Every entry in this file is a machine-learned estimate of what the listed functional would return, not a calculated or measured result. Some random noise has been added.

The estimated r2SCAN number for the work of adhesion (energy per area to part the interface into relaxed surfaces, leaving the impurity where the energy is lower) of the Bi(0001)/MoSi2(110) (molybdenum disilicide structure) boundary decorated with B at an areal density of 3.2 nm^-2 (remark: not checked against measurements) is 0.79 J/m2.
Estimated r2SCAN+rVV10 | O-ended PtCoO2(0001) (delafossite structure) covered first with Ti at an areal density of 12.5 nm^-2 and then with Rh(111) (remark: this method has passed no lab check, and failed one on pairs that react) | work of separation (relaxed, with the impurity staying on whichever surface gives the lower energy) | 6.65 J/m²
Applied to an overlayer of Co(0001) on wurtzite-type AlN(10-10) with 4.9 atoms of S per square nanometre at the buried interface (remark: this method failed its lab check), estimated r2SCAN+rVV10 gives the work of separation after relaxation as 0.9 J/m2.
We report the estimated r2SCAN relaxed interfacial work of separation for an interface holding N at 9.2 atoms per nm² between Ta(110) and Mn5Si3-type Ti5Si3(10-10) (remark: not checked against measurements) as 3.20 J/m².
With exchange and correlation described by estimated r2SCAN, the work of separation after relaxation for a film of Nb(110) on TiO2-ended cubic perovskite-type BaTiO3(001) with a sheet density of 8.4e14 Zr atoms per cm² at the interface (remark: not checked against measurements) is about 2.8 J/m2.
Note that the estimated r2SCAN work of adhesion (energy per area to part the interface into relaxed surfaces, leaving the impurity where the energy is lower) for a film of Pt(001) on HfO2(101) (tetragonal zirconia structure) with 6.7e14 atoms/cm² of C at the interface (remark: not checked against measurements) is 0.9 J/m2.
The work of separation (relaxed separated slabs minus the joined interface, per unit area, with the impurity on its preferred side) obtained with estimated r2SCAN+rVV10 for the In(101)/rock salt-type ZrC(001) interface after the addition of 5.4e14 atoms/cm² of N (remark: this method has passed no lab check, and failed one on pairs that react) is 1.2 J/m².
For the relaxed separation work (lower of the values for leaving the impurity on the film or on the substrate) of an overlayer of Sb(0001) on bixbyite-type Sc2O3(110) with a sheet density of 4.4e14 N atoms per cm² at the buried interface (remark: not checked against measurements), estimated r2SCAN yields 0.0 J/m².
Here the interfacial work of separation (both surfaces relaxed, impurity retained by the one that binds it more strongly) for the Pt(001)/LiNbO3(11-20) (lithium niobate structure) interface after the addition of 0.91 ML of Si (remark: not checked against measurements) is given by estimated r2SCAN as 1.15 J/m².
The estimated r2SCAN+rVV10 result for the work of separation (relaxed, with the impurity staying on whichever surface gives the lower energy) of the Ru(0001)/PbO(001) (litharge structure) stack with 13.7 atoms/nm² of S between the layers (remark: this method failed a lab check: a work of adhesion's change between two substrates) is 0.31 J/m².
Estimated relaxed film-substrate work of separation for the In(101)/FeB-type TiSi(210) boundary decorated with an amount of Cr equivalent to 0.40 ML (remark: this method has passed no lab check, and failed one on pairs that react) (estimated r2SCAN+rVV10): 2.2 J/m².
